A fitted model's guesses for real and hypothetical materials (not first-principles results):

compound  space group  functional  effective mass of electrons [m₀]
triclinic Ge20H26N4O6Se2  P-1, No. 2  ML-r2SCAN+rVV10  1.28